Output of a DFT surrogate for materials that may not exist:

## RuGa on AlGaAs2(110)
ML-r2SCAN with HSE06 band edges results
remark: this method failed a lab check
barrier height Φ_Bn: 1.0 eV

## interface between MoRh₃ and ZnSe(110)
ML-r2SCAN with HSE06 band edges results
remark: this method failed a lab check
barrier height Φ_Bn: 0.9 eV

## Ca5Ge3 on ZnO(0001)
ML-r2SCAN with HSE06 band edges results
remark: this method failed a lab check
barrier height Φ_Bn: -0.5 eV

## Ni3Sb on β-Ga2O3(100)
ML-r2SCAN with HSE06 band edges results
remark: this method failed a lab check
barrier height Φ_Bn: 0.5 eV

## interface between TiRh₃ and Si(111)
ML-r2SCAN with HSE06 band edges results
remark: this method failed a lab check
barrier height Φ_Bn: 0.6 eV

## interface between YB₂ and Si(111), with Ba segregation
ML-r2SCAN with HSE06 band edges results
remark: this method failed a lab check
barrier height Φ_Bn: 0.4 eV

## interface between TaPd₃ and InAlAs₂(110)
ML-r2SCAN with HSE06 band edges results
remark: this method failed a lab check
barrier height Φ_Bn: 0.5 eV

## interface between Ba and AlN(0001)
ML-r2SCAN with HSE06 band edges results
remark: this method failed a lab check
barrier height Φ_Bn: 1.8 eV